bilayer AgTe | ML-r2SCAN+rVV10 (remark: this method failed a lab check) | separation work 0.366 J/m²
Rb2CuBr3Cl (No. 38) | ML-r2SCAN+rVV10 | predicted Eg 0.72 eV
amorphous silicon yttrium oxynitride (Y/(Si+Y) = 0.41, N/(N+O) = 0.27) | ML-r2SCAN+rVV10 (remark: a learned potential made the glass) | Young's modulus 114 GPa
Zr2Zn15GaCu4Sn24 (P-3), (0001) surface | ML-RPBE | DFT-RPBE adsorption energy E_ads of H 0.25 eV
antimony oxybromide (No. 62) | ML-r2SCAN+D4 | formation energy from the elements -1.12 eV atom⁻¹
crystalline IrC on amorphous HfSiO4 | ML-r2SCAN meta-GGA (remark: a learned potential made the glass; this method failed a lab check) | Φm,eff 4.98 eV
SrMg(100) contact to rhombohedral Ga2O3(01-12) | ML-r2SCAN+rVV10 with HSE06 band edges (remark: this method failed a lab check) | electron Schottky barrier 0.31 eV
(10-1) CuSn(AsO4)2 surface (No. 11), from the bulk band edges | ML-HSE06 hybrid DFT | E_vac − E_VBM 9.26 eV
Ca4SiAs4 (No. 137) | ML-r2SCAN+rVV10 | me* 0.52 m_0
Ni3P(110) deposited on ZnSe(110) | ML-r2SCAN+rVV10 (remark: this method failed a lab check) | interface separation energy 0.92 J/m²
Immm LiC(101) on Cmc21 Cs2Se3(010) | ML-r2SCAN+rVV10 (remark: this method failed a lab check) | interface separation energy 0.33 J/m²
amorphous La0.46Mg0.27Hf0.27O1.5 | ML-r2SCAN meta-GGA (remark: a learned potential made the glass) | static dielectric constant 21.1